These calculated values have been blurred a little, so none is exact.

Approximate HSE06 puts the pairing energy for n-type limit, EF = Ec (isolated defects minus complex) for H_i–Sr_La in rhombohedral lanthanum aluminate (R-3c) at 0.0 eV.
At the approximate HSE06 level, the pairing energy for Mg_Al′ + Va_O• ⇌ (Mg_Al–Va_O)× (isolated defects minus complex) for Va_O–Mg_Al in α-alumina (R-3c) is about 0.80 eV.
The approximate PBE0 pairing energy for F_O× + Va_O× ⇌ (F_O–Va_O)× (isolated defects minus complex) for Va_O–F_O in cubic scandium oxide (Ia-3) is about 0.3 eV.
Next is Y_Hf–Ti_Hf in HfZrO4 (HZO) (Pc, atomically ordered alloy), where approximate HSE06 puts the pairing energy for Ti_Hf′′ + Y_Hf′ ⇌ (Ti_Hf–Y_Hf)′′′ (isolated defects minus complex) at -0.3 eV.
Entry for H_i–Cl_O in alpha-alumina: approximate PBE0 pairing energy for Cl_O• + H_i′ ⇌ (Cl_O–H_i)× (isolated defects minus complex) = about 0.6 eV.
When H_i–F_O in HfO2 (hafnium oxide) (Pca2_1) is treated with approximate PBE0, the pairing energy for F_O′ + H_i′ ⇌ (F_O–H_i)′′ (isolated defects minus complex) is about 0.6 eV.
Property: pairing energy for Li_Ga′′ + Si_Ga• ⇌ (Li_Ga–Si_Ga)′ (isolated defects minus complex); system: Si_Ga–Li_Ga in GaN (gallium nitride); approximate r²SCAN value: 0.5 eV.
For Va_O–Sr_Hf in HfO2 (hafnium oxide) (Pca2_1), approximate r²SCAN gives the pairing energy for Sr_Hf′′ + Va_O•• ⇌ (Sr_Hf–Va_O)× (isolated defects minus complex) as 1.77 eV.
Q: What is the approximate HSE06 pairing energy for p-type limit, EF = Ev (isolated defects minus complex) for F_i–O_N in GaN (gallium nitride) (remark: O_N–F_i(+2) can rearrange into a lower defect; F_i can rearrange into a lower defect)? A: -0.38 eV.
In approximate r²SCAN, the pairing energy for Ge_Si× + Na_i• ⇌ (Ge_Si–Na_i)• (isolated defects minus complex) associated with Na_i–Ge_Si in Si (silicon) is -0.2 eV.
Question: For Zn on Al's site next to interstitial Cu in α-Al2O3 (R-3c) (remark: Zn_Al–Cu_i can rearrange into a lower defect), what is the pairing energy for Zn_Al′ + Cu_i• ⇌ (Zn_Al–Cu_i)× (isolated defects minus complex) in approximate HSE06? Answer: 0.83 eV.
In approximate HSE06, the pairing energy for EF = Ev + Eg/2 (isolated defects minus complex) associated with P_Si–As_Si in low quartz (silica) (remark: the host may rearrange around As_Si–P_Si(0)) is 0.56 eV.
For reference, the approximate HSE06 pairing energy for n-type limit, EF = Ec (isolated defects minus complex) for S_O–F_O in m-hafnium oxide (remark: a level of F_O–S_O may be missing) is about 0.76 eV.
The approximate HSE06 pairing energy for Ca_Zr′′ + N_O• ⇌ (Ca_Zr–N_O)′ (isolated defects minus complex) for N_O–Ca_Zr in monoclinic zirconia (remark: Ca_Zr–N_O(-1) has rearranged away from the named sites; the host may rearrange around Ca_Zr–N_O(-1)) is about 1.28 eV.
The approximate PBE0 result for the pairing energy for In_Sn′ + In_Sn× ⇌ (In_Sn–In_Sn)′ (isolated defects minus complex) of In on Sn's site next to In on Sn's site in rutile SnO2 (P42/mnm) is 0.32 eV.
